| formula | space group | theory | bulk modulus [GPa] |
|---|---|---|---|
| PtPdS4 | P-62m | ML-r2SCAN+rVV10 | 48.7 |
| C6H6N2O2 | P21/c | ML-r2SCAN+rVV10 | 16.6 |
| YNa2FrP2S7 | C222 | ML-r2SCAN+rVV10 | 24.7 |
| Co4TiSi | F-43m | ML-r2SCAN | 196 |